Approximate values: calculated results with some random noise added.

For Va(Si)-mediated Sb(Si) diffusion in SiC (No. 186, 4H, q=-2, unpaired electrons: 1), approximate r²SCAN gives the activation barrier for 3D migration (upper bound) as about 3.74 eV.
We report the approximate r²SCAN grain boundary segregation energy for the lowest-energy site for lanthanum in copper at 900 K as -2.00 eV.
Turning to interstitial He (He(i)) diffusion in nickel silicide NiSi (No. 62, orthorhombic), the approximate r²SCAN activation barrier for 3D migration (upper bound) amounts to about 0.78 eV.
With approximate r²SCAN+rVV10 with HSE06 band edges, the valence band step from Mo0.25W0.75S2 to WS2 for Mo0.25W0.75S2 on WS2 (remark: this method failed a lab check: barrier for holes) is about -0.18 eV.
Our approximate r²SCAN estimate of the metastable (3+/2+) charge transition level above the VBM for Cl(O)-Ta(Zr) in m-ZrO2 is -0.75 eV.
The approximate dielectric-dependent hybrid with spin–orbit coupling result for the valence band step from β-AlGaO3 to β-Al0.75In0.25GaO3 of the β-AlxIn1−xGaO3 (x = 0.75)–β-AlGaO3 heterointerface (substrate: β-Ga2O3(−201)) (remark: this method failed a lab check: barrier for holes) is about 0.3 eV.
What does approximate HSE06 give for the binding energy E_b (energy cost of separating the pair) for neutral defects of Li(Zn)-W(In) in indium gallium zinc oxide InGaZnO4 (No. 10, ordered arrangement of the alloy atoms)? 3.0 eV.
Question: For interstitial Cl (Cl(i)) diffusion in gallium nitride GaN (q=-1), what is the activation barrier for 3D migration (upper bound) in approximate r²SCAN? Answer: about 1.6 eV.
The predicted ΔE_m ([0 1 0] direction) for interstitial He (He(i)) diffusion in aluminum oxide Al2O3 (No. 12, θ-phase, q=0), using approximate HSE06, is 0.84 eV.
In the case of Be(Ga)-Li(i) in beta-Ga2O3, the binding energy E_b (energy cost of separating the pair) for Fermi level at the host's own trapped hole's level from approximate HSE06 is 0.3 eV.
